# Approximate values from a learned model for real and hypothetical materials

Li2Si7As6 (space group C2/m) by ML-r2SCAN+rVV10, quasi-harmonic to first order -> direction-averaged linear expansion coefficient α_L(300 K) computed with the r2SCAN functional 11.6 ppm/K
NbNi3 intermetallic (space group No. 57) by ML-r2SCAN meta-GGA -> mean linear CTE at 300 K 9.2 ppm/K